# Machine-learning estimates

crystal, symmetry, functional, nc(589 nm)
orthorhombic Bi1 Cl3, Cmcm, ML-r²SCAN shifted to the HSE06 gap+SOC, 2.46
wakefieldite (YVO4), -, ML-r²SCAN shifted to the HSE06 gap, 2.21
Sr3FeRhO6, R-3c, ML-r²SCAN+U shifted to the HSE06 gap, 2.41
RbNaSe, P4/nmm, ML-r²SCAN+rVV10 shifted to the HSE06 gap, 2.03
orthorhombic Ga1 Gd1 Ge1 O5, Pbam, ML-r²SCAN+U shifted to the HSE06 gap, 1.95
triclinic Cl3 Ge1 Hg4 I9 Sn3, P-1, ML-r²SCAN+U+rVV10 shifted to the HSE06 gap, 2.93
ScAs5O14, P21, ML-r²SCAN shifted to the HSE06 gap, 1.75
Ca2TaMoO6, I4/m, ML-r²SCAN+U shifted to the HSE06 gap, 2.38